These calculated values have been blurred a little, so none is exact

crystal  space group  case  functional  result
monoclinic HfO2  -  strontium in place of one hafnium atom beside a Lu_Hf substitution  approximate HSE06  binding energy at E_F = mid-gap -0.49 eV
4H-SiC  -  S_C-S_C pair  approximate HSE06  pair binding energy at total charge 0 0.14 eV
monoclinic ZrO2  -  V_O defect directly beside F substituting for O  approximate HSE06  +1/0 ionization level above the VBM 5.06 eV
wurtzite AlN  P63mc  Ge on Al's site next to a vacancy of N  approximate HSE06  pair binding energy at total charge +3 -1.14 eV